Estimated by a model fitted to DFT

HfO2 (Pca21), single P atom replacing Hf immediately neighbouring Mg substituting for Hf / ML-predicted HSE06 (remark: shallow levels aren't counted) / (+1/-1) level measured from the valence band maximum 1.35 eV
monoclinic ZrO2, nearest-neighbor pair of a Cr interstitial and Sc substituting for Zr / ML-HSE06 (remark: shallow levels aren't counted) / thermodynamic charge transition level (0/-1) from the valence band 4.19 eV
4H-SiC, Mg on Si's site next to interstitial Cu / estimated HSE06 (remark: shallow levels aren't counted) / transition level above valence band (0/-1) 0.77 eV
beta-Ga2O3 (C2/m), La on the Ga site next to a vacancy on the O site / ML-estimated HSE06 (remark: shallow levels aren't counted) / E(+2/0) − E_VBM 3.02 eV
alpha-GaN, first-neighbour pair formed by O substituting for N and the Na_Ga substitutional defect / surrogate HSE06 (remark: shallow levels aren't counted) / transition level for +1/0 relative to the VBM 0.19 eV
alpha-Al2O3, Cd on Al's site next to Fe on Al's site / ML-estimated HSE06 (remark: shallow levels aren't counted) / thermodynamic -1/-2 level above the valence band 4.77 eV
α-quartz SiO2, 1NN complex of N substituting for O with a single Be atom replacing Si / ML-estimated HSE06 (remark: shallow levels aren't counted) / +1/0 level, VBM-referenced 2.08 eV